# Estimates from a network trained on simulations (not calculations)

compound  theory  remark  threshold-voltage change (ΔVTH) [V]
amorphous SiO2/HfO2 with an oxide layer of 75% Ba and 25% Be  ML-DFT-r2SCAN  a learned potential made the glass; this method failed a lab check; the HfO2 is largely crystalline  -1.161
amorphous SiO2–HfO2 dielectric stack incorporating a layer of V–Nb–O with cation fractions of 75% V and 25% Nb  ML-DFT-r2SCAN  a learned potential made the glass; this method failed a lab check; the HfO2 is largely crystalline  -0.245
amorphous SiO2–HfO2 dielectric stack incorporating a layer of Li–Ta–O with cation fractions of 50% Li and 50% Ta  ML-DFT-r2SCAN  a learned potential made the glass; this method failed a lab check; the HfO2 is largely crystalline  -0.634
amorphous SiO2–HfO2 dielectric stack incorporating a layer of Sm–V–O with cation fractions of 50% Sm and 50% V  ML-DFT-r2SCAN  a learned potential made the glass; this method failed a lab check; the HfO2 is largely crystalline  -0.288
amorphous SiO2/HfO2 with an oxide layer of 75% Na and 25% Rb  ML-DFT-r2SCAN  a learned potential made the glass; this method failed a lab check; the HfO2 is largely crystalline  -1.846
amorphous SiO2–HfO2 dielectric stack incorporating a layer of Ga–Mo–O with cation fractions of 50% Ga and 50% Mo  ML-DFT-r2SCAN  a learned potential made the glass; this method failed a lab check; the HfO2 is largely crystalline  -0.018
amorphous SiO2–HfO2 dielectric stack incorporating a layer of Sn–Zr–O with cation fractions of 75% Sn and 25% Zr  ML-DFT-r2SCAN  a learned potential made the glass; this method failed a lab check; the HfO2 is largely crystalline  -0.057
amorphous SiO2–HfO2 dielectric stack incorporating a layer of Ce–Sr–O with cation fractions of 50% Ce and 50% Sr  ML-DFT-r2SCAN  a learned potential made the glass; this method failed a lab check; the HfO2 is largely crystalline  -0.732
a-SiO2/AgO_x/a-HfO2  ML-DFT-r2SCAN  a learned potential made the glass; this method failed a lab check; the HfO2 is largely crystalline  -0.945
amorphous SiO2/HfO2 with an oxide layer of 50% Al and 50% Ti, at 3.6×10¹⁴ cations/cm²  ML-DFT-r2SCAN  a learned potential made the glass; this method failed a lab check; the HfO2 is largely crystalline  0.081
amorphous SiO2/HfO2 with an oxide layer of 75% Ge and 25% Tb  ML-DFT-r2SCAN  a learned potential made the glass; this method failed a lab check; the HfO2 is largely crystalline  -0.134
amorphous SiO2–HfO2 dielectric stack incorporating a layer of Ti–Lu–O with cation fractions of 75% Ti and 25% Lu  ML-DFT-r2SCAN  a learned potential made the glass; this method failed a lab check; the HfO2 is largely crystalline  -0.063